{"compound": "monoclinic B10H18SrO9", "space_group": "C2/c", "method": "ML-r²SCAN+rVV10", "predicted least direct gap slope with log volume [eV]": -0.5}
{"compound": "trigonal Sc4Pt2Cu3", "space_group": "P-3m1", "method": "ML-r²SCAN", "highest plasma frequency [eV]": 3.6}
{"compound": "tetragonal Cu2MgSiTe4", "space_group": "I-42m", "method": "ML-r²SCAN+rVV10", "highest phonon frequency [cm-1]": 360}
{"compound": "rhombohedral EuHf3Mn2Cu4Sn2N6", "space_group": "R3", "method": "ML-r²SCAN", "lead of parallel spins over the best other order [meV per magnetic atom]": -68}
{"compound": "Zn3Cu2Si6Ir6Pt4", "space_group": "Cmcm", "method": "ML-r²SCAN", "lowest plasmon [eV]": 21}
{"compound": "tetragonal AgAu14Sr", "space_group": "P4/mmm", "method": "ML-r²SCAN", "interband ε2 (2 eV)": 5.2}
{"compound": "tetragonal TbCoB", "space_group": "P4/nmm", "method": "ML-r²SCAN", "colour CIELAB (L*)": 74}
{"compound": "pyrochlore Sn2Nb2O7", "method": "ML-r²SCAN", "formation energy with spin-orbit coupling [eV/atom]": -2.2}
{"compound": "Pt (111) deposited on La2SiO5 (−101)", "method": "ML-r²SCAN+rVV10", "spacing [Å]": 2.1}
{"compound": "triclinic C4H10CaI8O6", "space_group": "P-1", "method": "ML-r²SCAN+rVV10", "cohesive energy [eV/atom]": 3.6}
{"compound": "tetragonal Hf4AuZn3", "space_group": "P4/mmm", "method": "ML-r²SCAN", "width of hyperbolic range [eV]": 0.00}
{"compound": "orthorhombic In3Ag3Ga8", "space_group": "Immm", "method": "ML-r²SCAN", "bulk over shear modulus": 4.0}
{"compound": "rhombohedral Ti4VZn5MoPt5", "space_group": "R3m", "method": "ML-r²SCAN", "Young's modulus [GPa]": 183}
{"compound": "hexagonal CaSr2Rh", "space_group": "P6_3/mmc", "method": "ML-r²SCAN", "resistivity times mean free path along worst axis [×10⁻¹⁶ Ω m²]": 31}
{"compound": "monoclinic SnBeF4", "space_group": "P2_1/c", "system": "(010)-oriented surface, from the bulk band edges", "method": "ML-HSE06", "electron affinity [eV]": 1.9}
{"compound": "tetragonal SrLaLu8Si10Ru4", "space_group": "P4mm", "method": "ML-r²SCAN", "longitudinal sound speed [km/s]": 4.6}
{"compound": "monoclinic La4Ge9AsSe14S", "space_group": "P2_1/m", "method": "ML-r²SCAN+rVV10", "lowest plasmon [eV]": 16}
{"compound": "rhombohedral HgBi4As4S", "space_group": "R3m", "method": "ML-r²SCAN+rVV10", "predicted band gap with spin-orbit coupling [eV]": 0.0}
{"compound": "SrHgSiS4", "space_group": "Pnn2", "system": "at 300 K", "method": "ML-r²SCAN", "median free path (heat carriers) [nm]": 17}
{"compound": "AgGaS2", "space_group": "Pna21", "system": "Fe on Ga's site", "method": "ML-DD-RSH-CAM", "remark": "further charges may be stable", "transition level below conduction band (0/-1) [eV]": 1.2}
{"compound": "orthorhombic AgNiCrS4", "space_group": "Imma", "method": "ML-r²SCAN+U", "density [g/cm³]": 4.6}
{"compound": "cubic RuCuGa2", "space_group": "Fm-3m", "method": "ML-r²SCAN", "reflectance (633 nm) [%]": 51}
{"compound": "rhombohedral InYIr2Ga2", "space_group": "R-3m", "method": "ML-r²SCAN", "states at Fermi level with spin-orbit coupling [per eV per atom]": 0.42}
{"compound": "R-3m NiBr2(0001) on Pm-3m BaSnO3(110)", "method": "ML-r²SCAN+rVV10", "shortest distance across [Å]": 3.1}
{"compound": "triclinic CuGa6Sb7Se8Cl24", "space_group": "P-1", "method": "ML-r²SCAN+rVV10", "cohesive energy with spin-orbit coupling [eV/atom]": 3.0}
{"compound": "Ag (111) deposited on Sc-terminated ScB2 (11−21)", "method": "ML-r²SCAN+rVV10", "spacing [Å]": 1.9}
{"compound": "BaAlMoRh", "space_group": "R-3m", "method": "ML-r²SCAN", "resistivity times mean free path along best axis [×10⁻¹⁶ Ω m²]": 24}
{"compound": "orthorhombic ordered Zn0.5Cd1.5Ag3Sb2", "space_group": "Immm", "method": "ML-r²SCAN", "elastic constant (C44) [GPa]": 15}
{"compound": "Cs12Nb2Cu21O23", "space_group": "P-1", "method": "ML-PBEsol", "density [g/cm³]": 4.8}
{"compound": "monoclinic Nd3YGa4O12", "space_group": "Pm", "system": "at 300 K", "method": "ML-r²SCAN", "median free path (heat carriers) [nm]": 65}
{"compound": "rhombohedral ordered Ba1.5Sr0.5Y2SiPt3", "space_group": "R3m", "method": "ML-r²SCAN", "permittivity at 633 nm (ε2)": 14}
{"compound": "trigonal Y15MgSi13Rh", "space_group": "P3m1", "method": "ML-r²SCAN", "daylight through a 10 nm film [%]": 28}